ML-r2SCAN+rVV10 gives Al(001) deposited on tetragonal zirconia-structured ZrO$_2$(001) (remark: this method failed a lab check) an interface separation energy of 1.20 J m-2.
ML-r2SCAN gives the (10-10) surface of Bi2Ti3S6 (P63/mcm) a surface energy per unit area of 0.52 J m-2.
ML-r2SCAN+rVV10 gives ordered CaBr$_{1.5}$Cl$_{0.5}$ (C2/m) an electron band mass of 0.86 mₑ.
ML-r2SCAN predicts that Ca5Au2In (I4/mcm) has a bare plasma frequency ω$_{pl}$ of 2.52 eV.